Estimates from a network trained on simulations for known or invented materials (not first-principles results).

HfSrSiZrOx glass (Hf:Sr:Si:Zr = 50:30:14:6); ML-r²SCAN+rVV10 (remark: a learned potential made the glass); dens.: 6.60 g/cm^3